Surrogate-model predictions

Task: estimate the surrogate hybrid DFT (HSE06) result for a pair made of interstitial C and interstitial Li in α-gallium nitride.
Answer: pair binding energy (C(i)⁺ + Li(i)⁺ -> (C(i)-Li(i))²⁺, positive = bound) -0.1 eV

Q: What does surrogate hybrid DFT (HSE06) give for Mo on In's site next to Si on In's site in bixbyite In2O3 (Ia-3)?
A: The pair binding energy (neutral pair from neutral constituents, positive = bound) is -0.07 eV.

Q: What does ML-estimated hybrid DFT (HSE06) give for a pair made of substitutional Bi and interstitial Fe in diamond cubic silicon (Fd-3m)?
A: The pair binding energy (Bi(Si)⁺ + Fe(i)⁰ -> (Bi(Si)-Fe(i))⁺, positive = bound) is 0.03 eV.

Task: estimate the surrogate hybrid DFT (HSE06) result for Te on O's site next to interstitial O in HfZrO4 (Pc) (an ordered alloy).
Answer: pair binding energy (neutral pair from neutral constituents, positive = bound) 1.61 eV